# A fitted model's guesses for real and hypothetical materials (not calculations)

- strontium zinc silicate (P4_1, no. 76): ML-r2SCAN meta-GGA (remark: without LO-TO splitting) ω_max(Γ) 1033 cm^-1
- SrPdBiO6 (R-3m, no. 166): ML-r2SCAN meta-GGA (remark: without LO-TO splitting) ω_max(Γ) 611 cm^-1